## LaB$_2$(0001) slab [P6/mmm]
ML-r²SCAN results
surface formation energy: 1.69 J m⁻²